# A fitted model's guesses for known or invented materials (not calculations)

- β-Al₀.₂₅In₀.₂₅Ga₁.₅O₃/β-(AlₓIn₁₋ₓ)₂O₃ (x = 0.75) heterostructure, (001) orientation, at the in-plane lattice constant of β-Al₀.₇₅Ga₁.₂₅O₃: an ML model of a dielectric-dependent hybrid + SOC (remark: this method failed a lab check) barrier height for holes going from β-Al₀.₂₅In₀.₂₅Ga₁.₅O₃ to β-Al₁.₅In₀.₅O₃ 0.3 eV
- SrSnO₃/CaZrO₃ heterostructure, (001) orientation, at the in-plane lattice constant of SrHfO₃: an ML model of a dielectric-dependent hybrid + SOC (remark: this method failed a lab check) barrier height for holes going from SrSnO₃ to CaZrO₃ -0.2 eV
- β-(ScₓGa₁₋ₓ)₂O₃ (x = 0.25)/β-Al₁.₅In₀.₂₅Ga₀.₂₅O₃ heterostructure, (2̄01) orientation, at the in-plane lattice constant of β-AlGaO₃: an ML model of a dielectric-dependent hybrid + SOC (remark: this method failed a lab check) barrier height for holes going from β-Sc₀.₅Ga₁.₅O₃ to β-Al₁.₅In₀.₂₅Ga₀.₂₅O₃ 0.2 eV
- Ba₀.₅Ca₀.₅Sn₀.₅Ti₀.₅O₃/YInO₃ heterostructure, (001) orientation, at the in-plane lattice constant of SrSnO₃: an ML model of a dielectric-dependent hybrid + SOC (remark: this method failed a lab check) barrier height for holes going from Ba₀.₅Ca₀.₅Sn₀.₅Ti₀.₅O₃ to YInO₃ -0.5 eV
- β-AlGaO3/β-Al0.25In0.25Ga1.5O3 on β-Al1.25Ga0.75O3(010): an ML model of a dielectric-dependent hybrid + SOC (remark: this method failed a lab check) barrier height for holes going from β-AlGaO₃ to β-Al₀.₂₅In₀.₂₅Ga₁.₅O₃ -0.1 eV
- KₓAg₁₋ₓTaO₃ (x = 0.5)/CaTiO₃ heterostructure, (001) orientation, at the in-plane lattice constant of LaScO₃: an ML model of a dielectric-dependent hybrid + SOC (remark: this method failed a lab check) barrier height for holes going from K₀.₅Ag₀.₅TaO₃ to CaTiO₃ 0.0 eV
- LaAlₓSc₁₋ₓO₃ (x = 0.75)/LaGaO₃ heterostructure, (001) orientation, at the in-plane lattice constant of Ba₀.₅Sr₀.₅TiO₃: an ML model of a dielectric-dependent hybrid + SOC (remark: this method failed a lab check) barrier height for holes going from LaAl₀.₇₅Sc₀.₂₅O₃ to LaGaO₃ 0.1 eV
- β-(InₓGa₁₋ₓ)₂O₃ (x = 0.125)/β-Al₁.₂₅In₀.₂₅Ga₀.₅O₃ heterostructure, (010) orientation, at the in-plane lattice constant of β-Ga₂O₃: an ML model of a dielectric-dependent hybrid + SOC (remark: this method failed a lab check) barrier height for holes going from β-In₀.₂₅Ga₁.₇₅O₃ to β-Al₁.₂₅In₀.₂₅Ga₀.₅O₃ 0.1 eV
- KTaₓNb₁₋ₓO₃ (x = 0.75)/BaHfₓSn₁₋ₓO₃ (x = 0.5) heterostructure, (001) orientation, at the in-plane lattice constant of LaInO₃: an ML model of a dielectric-dependent hybrid + SOC (remark: this method failed a lab check) barrier height for holes going from KTa₀.₇₅Nb₀.₂₅O₃ to BaHf₀.₅Sn₀.₅O₃ 0.5 eV
- SrHfO3/Sr0.5Ca0.5ZrO3 on NdScO3(001): an ML model of a dielectric-dependent hybrid + SOC (remark: this method failed a lab check) barrier height for holes going from SrHfO₃ to Sr₀.₅Ca₀.₅ZrO₃ 0.0 eV
- CaSnO₃/SrSnO₃ heterostructure, (001) orientation, at the in-plane lattice constant of Ba₀.₅Pb₀.₅Hf₀.₇₅Ge₀.₂₅O₃: an ML model of a dielectric-dependent hybrid + SOC (remark: this method failed a lab check) barrier height for holes going from CaSnO₃ to SrSnO₃ 0.0 eV
- PbSnO₃/Sr₀.₅Pb₀.₅Hf₀.₇₅Ge₀.₂₅O₃ heterostructure, (001) orientation, at the in-plane lattice constant of Sr₀.₅Pb₀.₅Hf₀.₅Sn₀.₅O₃: an ML model of a dielectric-dependent hybrid + SOC (remark: this method failed a lab check) barrier height for holes going from PbSnO₃ to Sr₀.₅Pb₀.₅Hf₀.₇₅Ge₀.₂₅O₃ -0.2 eV
- LaGaO₃/KₓAg₁₋ₓTaO₃ (x = 0.5) heterostructure, (001) orientation, at the in-plane lattice constant of AgTaO₃: an ML model of a dielectric-dependent hybrid + SOC (remark: this method failed a lab check) barrier height for holes going from LaGaO₃ to K₀.₅Ag₀.₅TaO₃ -0.3 eV
- LaₓBi₁₋ₓScO₃ (x = 0.5)/KNbₓSb₁₋ₓO₃ (x = 0.25) heterostructure, (001) orientation, at the in-plane lattice constant of SrTiO₃: an ML model of a dielectric-dependent hybrid + SOC (remark: this method failed a lab check) barrier height for holes going from La₀.₅Bi₀.₅ScO₃ to KNb₀.₂₅Sb₀.₇₅O₃ 1.6 eV
- KTaO3/NaNbO3 on SrSn0.25Ti0.75O3(001): an ML model of a dielectric-dependent hybrid + SOC (remark: this method failed a lab check) barrier height for holes going from KTaO₃ to NaNbO₃ -0.1 eV
- K0.5Ag0.5NbO3/BaSnO3 on KTa0.75Nb0.25O3(001): an ML model of a dielectric-dependent hybrid + SOC (remark: this method failed a lab check) barrier height for holes going from K₀.₅Ag₀.₅NbO₃ to BaSnO₃ 0.8 eV